Surrogate-model predictions

We ran ML-estimated HSE06 hybrid DFT on the copper-phosphorus pair (Cu_{i}–P_{Ge}) in α-quartz GeO2 and found that its complex binding energy (P_{Ge}^1+ + Cu_{i}^1- → (P_{Ge}–Cu_{i})^0, isolated defects minus complex) is 1.62 eV.
We ran ML-predicted HSE06 hybrid DFT on the hydrogen-manganese pair (H_{i}–Mn_{Ga}) in zinc-blende GaAs (F-43m, no. 216) and found that its complex binding energy (Fermi energy at the conduction band edge, isolated defects minus complex) is -0.05 eV.
We ran ML-predicted HSE06 hybrid DFT on the molybdenum-indium pair (MoSn–InSn) in rutile SnO2 (P42/mnm, no. 136) and found that its complex binding energy (In_{Sn}^1- + Mo_{Sn}^1+ → (In_{Sn}–Mo_{Sn})^0, isolated defects minus complex) is 0.63 eV.
We ran ML-HSE06 hybrid DFT on the nickel-vacancy pair (Ni_{i}–V_{S}) in molybdenite (MoS2) (P63/mmc, no. 194) and found that its complex binding energy (V_{S}^0 + Ni_{i}^0 → (V_{S}–Ni_{i})^0, isolated defects minus complex) is 1.35 eV.
We ran surrogate HSE06 hybrid DFT on Be on In's site next to Ti on In's site in bixbyite In2O3 (Ia-3) and found that its complex binding energy (Be_{In}^0 + Ti_{In}^1+ → (Be_{In}–Ti_{In})^1+, isolated defects minus complex) is 0.19 eV.
We ran estimated HSE06 hybrid DFT on the chlorine-barium pair (ClO–BaZr) in monoclinic ZrO2 (P21/c, no. 14) and found that its complex binding energy (Ba_{Zr}^0 + Cl_{O}^1+ → (Ba_{Zr}–Cl_{O})^1+, isolated defects minus complex) is 0.87 eV.
We ran ML-predicted HSE06 hybrid DFT on the hydrogen-copper pair (H_{i}–Cu_{i}) in diamond cubic Si (Fd-3m, no. 227) and found that its complex binding energy (Fermi energy at the valence band edge, isolated defects minus complex) is -0.21 eV.
When the tungsten-iron pair (WZn–FeZn) in InGaZnO4 (P2/m, no. 10) (an ordered alloy) is calculated with surrogate HSE06 hybrid DFT, the complex binding energy (Fe_{Zn}^1+ + W_{Zn}^2+ → (Fe_{Zn}–W_{Zn})^3+, isolated defects minus complex) is -0.07 eV.
We ran surrogate HSE06 hybrid DFT on the strontium-cadmium pair (SrHf–CdHf) in monoclinic HfO2 and found that its complex binding energy (Cd_{Hf}^2- + Sr_{Hf}^2- → (Cd_{Hf}–Sr_{Hf})^4-, isolated defects minus complex) is -0.66 eV.
We ran ML-HSE06 hybrid DFT on the yttrium-oxygen pair (YAl–ON) in 2H-AlN and found that its complex binding energy (neutral defects, isolated defects minus complex) is 0.92 eV.
We ran surrogate HSE06 hybrid DFT on Te on N's site next to interstitial O in beta-Si3N4 (P63/m) and found that its complex binding energy (Te_{N}^2+ + O_{i}^1+ → (Te_{N}–O_{i})^3+, isolated defects minus complex) is 1.77 eV.
When La on Hf's site next to interstitial F in HfSiO4 (I41/amd) is calculated with ML-estimated HSE06 hybrid DFT, the complex binding energy (Fermi energy at the conduction band edge, isolated defects minus complex) is 0.11 eV.
When As on O's site next to C on O's site in beta-Ga2O3 (C2/m) is calculated with ML-HSE06 hybrid DFT, the complex binding energy (neutral defects, isolated defects minus complex) is 1.71 eV.
When the manganese-fluorine pair (MnAl–FO) in corundum (Al2O3) is calculated with ML-HSE06 hybrid DFT, the complex binding energy (F_{O}^1+ + Mn_{Al}^0 → (F_{O}–Mn_{Al})^1+, isolated defects minus complex) is 0.25 eV.
When the potassium-vacancy pair (K_{i}–V_{Zn}) in sphalerite ZnTe is calculated with ML-predicted HSE06 hybrid DFT, the complex binding energy (V_{Zn}^2- + K_{i}^1+ → (V_{Zn}–K_{i})^1-, isolated defects minus complex) is 1.02 eV.
We ran ML-HSE06 hybrid DFT on the tellurium-fluorine pair (TeP–FP) in cubic InP (F-43m, no. 216) and found that its complex binding energy (F_{P}^2+ + Te_{P}^1+ → (F_{P}–Te_{P})^3+, isolated defects minus complex) is -0.33 eV.